# Surrogate-model predictions for known or invented materials

| Formula | Space group | Method | Reflectance at the dip [%] |
|---|---|---|---|
| hexagonal AlGa3Ag3 | P6_3/m | ML-DFT (r2SCAN) | 77 |
| triclinic Pt16InTiHf | P-1 | ML-DFT (r2SCAN) | 60 |
| tetragonal InRuTe | I4/mmm | ML-r2SCAN+rVV10 | 42 |
| orthorhombic Ca7Ge3N2 | Cmmm | ML-DFT (r2SCAN) | 34 |
| orthorhombic VZr | Imma | ML-DFT (r2SCAN) | 52 |
| Y5Ir4Al | P4/mmm | ML-DFT (r2SCAN) | 38 |
| orthorhombic Cr2InIr | Cmcm | ML-DFT (r2SCAN) | 48 |
| La2NiTe | R-3m | ML-r2SCAN+rVV10 | 30 |
| CaLa6Ag | P-6m2 | ML-DFT (r2SCAN) | 64 |
| orthorhombic Ga9Ir2Rh3 | Immm | ML-DFT (r2SCAN) | 44 |
| hexagonal Cu8ScBa7Si7Ge16 | P-6m2 | ML-DFT (r2SCAN) | 47 |
| triclinic Au12Pd3Ag6OF2 | P-1 | ML-DFT (r2SCAN) | 43 |
| tetragonal Pd5ZrSb | P4/mmm | ML-DFT (r2SCAN) | 54 |
| monoclinic Y4SbPSe2 | P2/m | ML-r2SCAN+rVV10 | 16 |
| hexagonal InPt2Ba5 | P6_3mc | ML-DFT (r2SCAN) | 25 |
| BaLaNi2Si4 | Amm2 | ML-DFT (r2SCAN) | 40 |